Surrogate-model predictions

formula  space group  case  theory  remark  result
zinc telluride  -  Si diffusing interstitially, neutral  ML-estimated r2SCAN  -  migration barrier 0.51 eV
monoclinic hafnium oxide  -  Cu-Nb pair (Cu_{i}–Nb_{Hf})  surrogate HSE06  shallow levels aren't counted  charge-state transition level (2+/+) referenced to the VBM 3.43 eV
ordered zinc-blende InGaAs2  P-4m2  Mo diffusing interstitially, +4 charge state  estimated r2SCAN  -  migration barrier 1.29 eV
gallium nitride  -  Nb-Lu pair (NbGa–LuGa)  ML-predicted HSE06  shallow levels aren't counted  charge-state transition level (2+/+) referenced to the VBM 2.08 eV
diamond-cubic Ge  Fd-3m  F on Ge's site next to P on Ge's site  estimated HSE06  -  association energy (positive = bound) for F_{Ge}^• + P_{Ge}^• ⇌ (F_{Ge}–P_{Ge})^•• 0.77 eV
tetragonal zirconia  P42/nmc  v_{Zr}-mediated Ga_{Zr} diffusion, -5 charge state  ML-estimated r2SCAN  -  migration barrier 2.61 eV
monoclinic gallium oxide  -  Cu-Fe pair (Cu_{i}–Fe_{Ga})  estimated HSE06  shallow levels aren't counted  charge-state transition level (2+/+) referenced to the VBM 1.94 eV
h-BN  P63/mmc  Al on B's site next to O on N's site  estimated HSE06  -  association energy (positive = bound) for Al_{B}′ + O_{N}^× ⇌ (Al_{B}–O_{N})′ 3.68 eV
bixbyite indium oxide  -  Te-Na pair (TeO–NaIn)  estimated HSE06  -  association energy (positive = bound) for Na_{In}^× + Te_{O}^•••• ⇌ (Na_{In}–Te_{O})^•••• 5.04 eV
rhombohedral lanthanum aluminate  R-3c  Ga-C pair (GaLa–CO)  estimated HSE06  shallow levels aren't counted  charge-state transition level (4+/2+) under the CBM 2.77 eV
diamond-cubic carbon  Fd-3m  v_{C}-mediated Mg_{C} diffusion, -4 charge state  ML-predicted HSE06  -  migration barrier 7.06 eV
cadmium telluride  -  Si diffusing interstitially, +2 charge state  estimated r2SCAN  -  migration barrier 0.65 eV